Estimated by a model fitted to DFT

polar orthorhombic HfO2, vacancy of O next to interstitial N by surrogate HSE06 → binding energy evaluated at mid-gap 2.09 eV